Properties predicted by machine learning for known or invented materials (not calculations):

| Crystal | Space group | Case | Method | Ionization energy [eV] |
|---|---|---|---|---|
| rubidium nickel tantalum sulfide (RbNiTaS4) | Pnma | (101) face, from the bulk band edges | ML-r2SCAN+rVV10 | 4.97 |
| MgAl2S4 (magnesium thioaluminate) | Cmcm | (110) face, from the bulk band edges | ML-r²SCAN | 6.66 |